Calculated results with some random noise added

When the Zn_Ga-Zn_Ga complex in β-Ga2O3 is calculated with approximate HSE06, the binding energy (positive if they attract) (Zn_Ga(0) + Zn_Ga(0) → Zn_Ga–Zn_Ga(0)) is 0.35 eV.

We ran approximate HSE06 on the C_O-Y_Zr pair in monoclinic ZrO2 and found that its pair binding energy (C_O(+1) + Y_Zr(-1) → C_O–Y_Zr(0)) is 0.19 eV.

When Ga on Si's site next to S on Si's site in silicon is calculated with approximate HSE06, the binding energy associated with Ga_Si(-1) + S_Si(+2) → Ga_Si–S_Si(+1) is 1.28 eV.

We ran approximate HSE06 on substitutional Be on the Al site directly beside Ga on the Al sublattice in wurtzite AlN in P63mc and found that its binding energy for all-neutral constituents is -0.68 eV.

We ran approximate HSE06 on a single N interstitial next to substitutional Ta on the Hf site in monoclinic HfO2 (remark: Ta_Hf–N_i can rearrange into a lower defect; N_i can rearrange into a lower defect) and found that its energy lowering upon pairing, Ta_Hf(+1) + N_i(+2) → Ta_Hf–N_i(+3) is -0.55 eV.

When Al on the Zn sublattice paired with Al substituting for Zn at nearest-neighbour distance in zinc-blende ZnSe in F-43m is calculated with approximate HSE06, the binding energy for E_F pinned at the conduction band's bottom is -0.62 eV.

We ran approximate HSE06 on the Sn_Si-V_O complex in α-quartz SiO2 in P3221 (remark: Sn_Si–v_O(+2) may not be converged) and found that its binding energy (positive if they attract) (Sn_Si(0) + v_O(+2) → Sn_Si–v_O(+2)) is 1.13 eV.

When the W-on-Hf substitution in the first coordination shell of substitutional La on the Zr site in HfZrO4 in Pc (an ordered alloy) is calculated with approximate HSE06, the binding energy for La_Zr(-1) + W_Hf(-2) → La_Zr–W_Hf(-3) is 0.22 eV.

When a missing Ga atom beside a N_P substitution in zinc-blende GaP in F-43m is calculated with approximate HSE06 (remark: N_P–v_Ga can rearrange into a lower defect; v_Ga can rearrange into a lower defect), the binding energy (positive if they attract) (between neutral defects) is 0.32 eV.

When P on C's site next to interstitial C in C in Fd-3m is calculated with approximate HSE06, the binding energy (positive if they attract) (Fermi level at the valence band's top) is 0.24 eV.

We ran approximate HSE06 on a C_Ge substitution beside Al at a Ge site in diamond-cubic Ge in Fd-3m and found that its binding energy for Al_Ge(-1) + C_Ge(0) → Al_Ge–C_Ge(-1) is 0.42 eV.

We ran approximate HSE06 on C on S's site next to F on S's site in 2H-MoS2 and found that its binding energy (positive if they attract) (C_S(-1) + F_S(-1) → C_S–F_S(-2)) is 0.81 eV.

When In on Sn's site next to Nb on Sn's site in tetragonal rutile SnO2 is calculated with approximate HSE06, the equilibrium binding energy at the conduction band's bottom is 0.51 eV.

When the F_O-Hf_Al complex in alpha-Al2O3 in R-3c is calculated with approximate HSE06, the binding energy (attraction positive) for F_O(-1) + Hf_Al(-1) → F_O–Hf_Al(-2) is 2.37 eV.

We ran approximate HSE06 on a complex of the P-on-Si substitution and a vacancy left by a missing Hf atom at nearest-neighbour separation in hafnon, HfSiO4 (remark: P_Si–v_Hf can rearrange into a lower defect) and found that its energy lowering upon pairing, P_Si(+1) + v_Hf(-2) → P_Si–v_Hf(-1) is 1.54 eV.

When Ge on Si's site next to vanadium (V, which isn't a vacancy) on Si's site in 4H-SiC in P63mc is calculated with approximate DFT-HSE06, the binding energy Eb ((Ge_Si-vanadium_Si)⁻ formed from Ge_Si⁰ + vanadium_Si⁻, energy cost of separating the pair) is 0.17 eV.

We ran approximate HSE06 on N substituting for O paired with Sr on the La site in hexagonal La2O3 in P-3m1 (remark: the host may rearrange around N_O–Sr_La(+4); N_O–Sr_La(+4) may not be converged; the host may rearrange around N_O(+5); N_O(+5) may not be converged) and found that its defect-pair binding energy for N_O(+5) + Sr_La(-1) → N_O–Sr_La(+4) is 1.38 eV.

We ran approximate HSE06 on an Al atom occupying an Y site paired with Zr in place of one Y atom in cubic Y2O3 in Ia-3 and found that its fixed-charge binding energy (q = -1) is 0.88 eV.

When a complex of S on the N sublattice and one Li atom in place of a host Ga atom at nearest-neighbour separation in wurtzite GaN is calculated with approximate HSE06, the binding energy for Li_Ga(0) + S_N(+1) → Li_Ga–S_N(+1) is 1.4 eV.

When the B-on-Be substitution and substitutional F on the O site on neighbouring sites in wurtzite BeO is calculated with approximate HSE06 (remark: B_Be–F_O(-4) can rearrange into a lower defect; B_Be–F_O(-4) may not be converged; B_Be–F_O can rearrange into a lower defect; B_Be(-4) can rearrange into a lower defect; B_Be(-4) may not be converged; some electrons of F_O(-3) may be the host's own), the binding energy (positive if they attract) (Fermi level at the conduction band's bottom) is -0.18 eV.

We ran approximate HSE06 on N substituting for O as a nearest neighbour of an interstitial H atom in litharge-type SnO and found that its neutral complex dissociation energy is 1.43 eV.

When Al on the B sublattice in the first coordination shell of a single Si atom replacing B in hexagonal BN is calculated with approximate HSE06, the binding energy (positive if they attract) (between neutral defects) is 0.94 eV.

We ran approximate HSE06 on a single C atom replacing As in the first coordination shell of the H interstitial in zinc-blende AlAs and found that its binding energy when E_F lies at the conduction band's bottom is 0.19 eV.

When the nearest-neighbour pair of substitutional Mg on the Ga site and Se occupying one As site in zinc-blende GaAs is calculated with approximate HSE06, the Fermi-level-dependent binding energy at the valence band's top is 0.48 eV.

When a complex of N in place of one O atom and an Y_Ti substitution in anatase TiO2 in I41/amd is calculated with approximate HSE06 (remark: N_O–Y_Ti(+4) has rearranged away from the named sites; N_O–Y_Ti(+4) may not be converged; the host may rearrange around N_O–Y_Ti(+4)), the binding energy (positive if they attract) (N_O(+5) + Y_Ti(-1) → N_O–Y_Ti(+4)) is 0.47 eV.

We ran approximate HSE06 on one La atom in place of a host Sr atom directly beside substitutional Sc on the Ti site in antiferrodistortive SrTiO3 (remark: sensitive to the host's soft mode; the perfect host can distort, which the reference lacks) and found that its charge-conserving binding energy for La_Sr(+1) + Sc_Ti(-1) → La_Sr–Sc_Ti(0) is -0.09 eV.

We ran approximate HSE06 on N on the O sublattice paired with a single O vacancy at nearest-neighbour distance in bixbyite Sc2O3 and found that its binding energy of the complex formed via N_O(0) + v_O(+2) → N_O–v_O(+2) is 0.3 eV.

When Na occupying one Ca site as a nearest neighbour of Na at a site normally held by Ca in α-CaF2 is calculated with approximate HSE06, the fixed-charge binding energy (q = 0) is 0.14 eV.